Read every value below as a machine-learned estimate of what the stated method would give, not as a calculation or measurement. Some random noise has been added.

For the Bi–Cl complex (Bi_O–Cl_i) in anatase titania (I41/amd, no. 141), we find the ML-HSE06 binding energy (positive means attraction) for neutral defects to be 3.2 eV.
The ML-HSE06 prediction for the pairing energy for neutral defects (positive if bound) of the Sr_{C}-Fe_{i} associate in diamond (carbon) is 7.4 eV.
Our ML-HSE06 estimate of the pairing energy (energy released on pairing) for neutral defects for the magnesium-palladium pair (Mg_Si–Pd_Si) in β-Si3N4 is 1.3 eV.
Checked the ML-HSE06 complex binding energy (positive means attraction) for neutral defects for Br incorporated on the As sublattice neighboring Pt incorporated on the Ga sublattice in zinc-blende gallium arsenide (F-43m, No. 216) and got 0.77 eV.
We consider the tantalum–fluorine complex (Ta_i–F_i) in wurtzite GaN (P63mc), for which the ML-HSE06 E_bind for neutral pair from neutral constituents (energy cost of separating the pair) is about 4.5 eV.
Estimated binding energy Eb (positive if bound) for neutral defects for a Fe interstitial paired with a Cl interstitial in ZnTe (F-43m) (ML-HSE06): about 1.76 eV.
We report the ML-HSE06 binding energy (positive if they attract) (between neutral defects) for an O vacancy defect complexed with a S-for-O substitution in θ-Al₂O₃ (C2/m, no. 12) as -0.19 eV.
For the binding energy (positive = bound) for neutral pair from neutral constituents for the manganese–fluorine complex (Mnᵢ–F_As) in cubic BAs, the ML-HSE06 value is about 2.23 eV.
